We used a machine-learned model to estimate what the named method would give for every value below; these are not calculations or measurements. Some random noise has been added.

At the surrogate r2SCAN meta-GGA level, the interfacial work of separation (both surfaces relaxed, impurity retained by the one that binds it more strongly) for V2C(111) covered first with B at 5.6 atoms per nm² and then with W(110) (remark: not checked against measurements) is 4.6 J/m^2.
The surrogate r2SCAN+rVV10 data give the work of separation after relaxation for an overlayer of Mo(110) on ZrN(110) with Si at a coverage of 1/3 ML at the buried interface (remark: this method has passed no lab check, and failed one on pairs that react) as 3.8 J/m^2.
If surrogate HSE06 hybrid DFT is used for Bi on Ge's site next to interstitial Ru in diamond-cubic Ge (Fd-3m), the resulting E_b (energy released on pairing) for neutral defects is 0.4 eV.
With the surrogate r2SCAN meta-GGA functional, the interface segregation energy (lowest-energy interface site minus semiconductor bulk site) for the Ti_i defect at the interface between amorphous ErLaO3 and Si(100) (remark: an idealized interface; a learned potential made the glass) works out to about -7.0 eV.
When NbSi2(0001) covered first with 8.8e14 N atoms per square centimetre and then with In(101) (remark: this method has passed no lab check, and failed one on pairs that react) is treated with surrogate r2SCAN+rVV10, the relaxed interfacial work of separation is 0.9 J/m^2.
Surrogate r2SCAN+rVV10 | the W(110)-on-Ta2C(01-11) interface carrying 5.7e14 N atoms per square centimetre (remark: this method has passed no lab check, and failed one on pairs that react) | relaxed work of separation | about 4.20 J/m^2
